Estimated by a model fitted to DFT

- YOF (space group R-3m), mobile interstitial Sb carrying total charge +1, rhombohedral: ML-r2SCAN migration barrier 1.43 eV
- zinc-blende AlAs, Pd interstitial [0]: surrogate r2SCAN migration barrier 0.48 eV
- Ga2O3 (space group C2/m), Si interstitial with charge 0, β-phase: surrogate HSE06 energy barrier for diffusion (excluding formation) 0.51 eV
- LaAlO3, In interstitial, q = +1, rhombohedral: ML-estimated r2SCAN hopping barrier for long-range diffusion 1.02 eV
- GaN, interstitial I atoms in charge state +3, wurtzite: ML-estimated HSE06 energy barrier for diffusion (excluding formation) 1.59 eV
- zinc-blende CdTe, F on interstitial sites with charge -1: ML-predicted HSE06 energy barrier for diffusion (excluding formation) 0.91 eV
- ZnO (space group P63mc), +2 state of the Mo interstitial, wurtzite: estimated HSE06 kinetic barrier to long-range diffusion 1.05 eV
- WS2 (space group P63/mmc), Ga interstitial [+1], bulk 2H: ML-estimated r2SCAN migration barrier 1.3 eV
- Sc2O3, S on the O site paired with a O vacancy [+2], bixbyite: ML-r2SCAN migration barrier 1.93 eV
- Si (space group Fd-3m), Cr_i^+3, diamond-cubic: ML-predicted HSE06 migration energy 1.3 eV
- TiO2, interstitially diffusing Ta, q = +5, anatase: ML-estimated HSE06 migration barrier 2.39 eV
- HfZrO4 (space group Pc), Cr_int, q = +6, ordered ferroelectric: ML-predicted r2SCAN migration barrier 2.48 eV
- TaN, Na_N–V_N complex, WC-type: ML-estimated r2SCAN migration enthalpy 4.37 eV
- BeO, +1 state of the interstitial Sb atom, wurtzite: estimated r2SCAN kinetic barrier to long-range diffusion 1.44 eV
- diamond, O_i, q = 0: ML-estimated r2SCAN energy barrier for diffusion (excluding formation) 4.05 eV
- AlN, Ta in interstitial configuration in charge state 0, wurtzite: ML-predicted HSE06 migration barrier 1.52 eV
- 3C-SiC, interstitially diffusing Ti carrying total charge 0: estimated HSE06 kinetic barrier to long-range diffusion 2.12 eV
- BN, interstitial Cu atoms carrying total charge 0, zinc-blende: surrogate r2SCAN migration energy 0.59 eV
- Ge, W_Ge–V_Ge pair, q = -2, diamond-cubic: ML-predicted r2SCAN energy barrier for diffusion (excluding formation) 1.71 eV
- θ-Al2O3, P_O bound to a nearest-neighbour O vacancy in the -1 charge state: estimated HSE06 migration enthalpy 4.42 eV
- hexagonal La2O3, La-site Ni with an adjacent La vacancy, q = +4: surrogate HSE06 diffusion barrier 2.15 eV
- MgO (space group Fm-3m), migration of interstitial Sb, rock-salt, charge +3: estimated r2SCAN migration enthalpy 2.16 eV
- GeO2, Te interstitial with charge +4, α-quartz: ML-estimated r2SCAN migration energy 1.43 eV
- Cu2O (space group Pn-3m), Pd migration by the interstitial mechanism, cuprite, charge +2: ML-r2SCAN migration barrier 0.82 eV
- HfO2, W atom at an interstitial site, q = +4, monoclinic: ML-estimated r2SCAN hopping barrier for long-range diffusion 2.63 eV
- NiSi (space group Pnma), Ag migration by the vacancy mechanism, orthorhombic, on Ni's site, paired with a vacancy of Ni: surrogate r2SCAN kinetic barrier to long-range diffusion 2.45 eV
- monoclinic ZrO2, N_int^-1: estimated r2SCAN energy barrier for diffusion (excluding formation) 2.12 eV
- hafnon, HfSiO4, interstitially diffusing Mn with charge +1: ML-predicted r2SCAN migration barrier 0.63 eV
- SnO (space group P4/nmm), migration of interstitial C, tetragonal, charge 0: ML-HSE06 migration barrier 1.36 eV
- zinc-blende InP, interstitially diffusing Te with charge +2: ML-estimated HSE06 kinetic barrier to long-range diffusion 1.27 eV
- GaP, O_P bound to a nearest-neighbour P vacancy with charge +2, zinc-blende: ML-HSE06 energy barrier for diffusion (excluding formation) 2.67 eV
- Al (space group Fm-3m), O migration by the vacancy mechanism, fcc, on Al's site, paired with a vacancy of Al: ML-predicted r2SCAN energy barrier for diffusion (excluding formation) 0.78 eV